Estimated by a model fitted to DFT

According to ML-predicted r2SCAN+rVV10, a V<sub>3</sub>S(101)/Cu<sub>3</sub>Au(111) junction has a work of interfacial separation of 2.84 J/m^2.

According to ML-predicted r2SCAN+rVV10, a LiGa(111)/Mg<sub>4</sub>Ta<sub>2</sub>O<sub>9</sub>(0001) junction (remark: this method failed a lab check: work of separation) has a work of interfacial separation of 1.33 J/m^2.

At the ML-predicted r2SCAN+rVV10 level, a Ba<sub>3</sub>P<sub>14</sub>(010)/hexagonal GaN(10-10) junction shows a work of interfacial separation of 0.95 J/m^2.

According to ML-predicted r2SCAN+rVV10, a CoAl(110)/RbYS<sub>2</sub>(0001) junction (remark: this method failed a lab check: work of separation) has a work of interfacial separation of 0.31 J/m^2.

According to ML-predicted r2SCAN+rVV10, a Pd<sub>3</sub>Te<sub>2</sub>(021)/CaTi<sub>2</sub>O<sub>4</sub>(001) junction has a work of interfacial separation of 1.64 J/m^2.

According to ML-predicted r2SCAN+rVV10, Ti-ended TiB<sub>2</sub>(0001) covered by Ti(0001) (remark: this method has passed no lab check, and failed one on pairs that react) has a work of separation (WoS) of 4.49 J/m^2.

At the ML-predicted r2SCAN+rVV10 level, a Zr<sub>5</sub>Te<sub>4</sub>(110)/ScAuSn(110) junction (remark: this method failed a lab check: work of separation) shows a work of interfacial separation of 1.31 J/m^2.

According to ML-predicted r2SCAN+rVV10, an Y<sub>2</sub>C(0001)/cubic C(110) junction (remark: this method failed a lab check: work of separation) has a work of interfacial separation of 4.08 J/m^2.

According to ML-predicted r2SCAN+rVV10, a KNiF<sub>3</sub>(100)/cubic C(100) junction has a work of interfacial separation of 1.72 J/m^2.

According to ML-predicted r2SCAN+rVV10, a TeO<sub>3</sub>(01-12)/Nb<sub>2</sub>O<sub>5</sub>(111) junction has a work of interfacial separation of 1.16 J/m^2.

According to ML-predicted r2SCAN+rVV10, a MgPd(110)/YB<sub>12</sub>(100) junction has a work of interfacial separation of 2.63 J/m^2.

According to ML-predicted r2SCAN+rVV10, V<sub>2</sub>C(110) covered by Al(001) (remark: this method has passed no lab check, and failed one on pairs that react) has a work of separation (WoS) of 3.84 J/m^2.

At the ML-predicted r2SCAN+rVV10 level, P63/mmc ZrNi3(0001) on P63/mmc Ta4AlC3(0001) shows a work of interfacial separation of 4.68 J/m^2.

At the ML-predicted r2SCAN+rVV10 level, Si-ended RuSi(111) covered by Ru(0001) (remark: this method has passed no lab check, and failed one on pairs that react) shows a work of separation (WoS) of 4.63 J/m^2.

At the ML-predicted r2SCAN+rVV10 level, R-3m RbDyO2(0001) on P63/mmc InGaO3(10-10) shows a work of interfacial separation of 0.74 J/m^2.

According to ML-predicted r2SCAN+rVV10, an In(110)/CuAlTe<sub>2</sub>(110) junction (remark: this method failed a lab check: work of separation) has a work of interfacial separation of 0.65 J/m^2.

According to ML-predicted r2SCAN+rVV10, an YAg(111)/Os(0001) junction has a work of interfacial separation of 3.44 J/m^2.

At the ML-predicted r2SCAN+rVV10 level, TiC(110) covered by Sr(001) (remark: this method has passed no lab check, and failed one on pairs that react) shows a work of separation (WoS) of 2.21 J/m^2.

At the ML-predicted r2SCAN+rVV10 level, a ZrGe<sub>2</sub>(010)/RuP<sub>2</sub>(101) junction (remark: this method failed a lab check: work of separation) shows a work of interfacial separation of 3.2 J/m^2.

At the ML-predicted r2SCAN+rVV10 level, a β-MoTe<sub>2</sub>(001)/Nb<sub>3</sub>Pt(111) junction shows a work of interfacial separation of 2.43 J/m^2.

According to ML-predicted r2SCAN+rVV10, ScPO<sub>4</sub>(100) covered by W(110) (remark: this method failed a lab check: a work of adhesion's change between two substrates) has a work of separation (WoS) of 1.01 J/m^2.

According to ML-predicted r2SCAN+rVV10, I4/mmm OsAl2(001) on P212121 ZnO2H2(010) has a work of interfacial separation of 1.7 J/m^2.

According to ML-predicted r2SCAN+rVV10, Fm-3m LaH2(111) on P-3m1 Hf2N2S(0001) (remark: this method failed a lab check: work of separation) has a work of interfacial separation of 1.46 J/m^2.

At the ML-predicted r2SCAN+rVV10 level, P63/mmc Co(10-11) on Im-3m V(110) shows a work of interfacial separation of 5.67 J/m^2.

According to ML-predicted r2SCAN+rVV10, NbN(110) covered by Sn(100) (remark: this method has passed no lab check, and failed one on pairs that react) has a work of separation (WoS) of 2.25 J/m^2.

At the ML-predicted r2SCAN+rVV10 level, a Ni<sub>2</sub>Si(100)/SrCl<sub>2</sub>(110) junction (remark: this method failed a lab check: work of separation) shows a work of interfacial separation of 0.93 J/m^2.

At the ML-predicted r2SCAN+rVV10 level, Pmmn Ag3Sn(100) on P6/mmm ThIr5(0001) shows a work of interfacial separation of 3.55 J/m^2.

At the ML-predicted r2SCAN+rVV10 level, RuB<sub>2</sub>(210) covered by Al<sub>3</sub>Sc(111) (remark: this method has passed no lab check, and failed one on pairs that react) shows a work of separation (WoS) of 3.07 J/m^2.

According to ML-predicted r2SCAN+rVV10, a Fe(110)/Lu<sub>2</sub>O<sub>3</sub>(110) junction (remark: this method failed a lab check: work of separation) has a work of interfacial separation of 1.26 J/m^2.

At the ML-predicted r2SCAN+rVV10 level, Y<sub>2</sub>Si<sub>2</sub>O<sub>7</sub>(111) covered by Al<sub>3</sub>Sc(111) (remark: this method failed a lab check: a work of adhesion's change between two substrates) shows a work of separation (WoS) of 0.98 J/m^2.

At the ML-predicted r2SCAN+rVV10 level, SrCaSi(001) with an Ag2BaSnSe4(010) overlayer shows a work of interfacial separation of 1.32 J/m^2.

At the ML-predicted r2SCAN+rVV10 level, a FePt(100)/LaRh<sub>2</sub>(110) junction shows a work of interfacial separation of 4.21 J/m^2.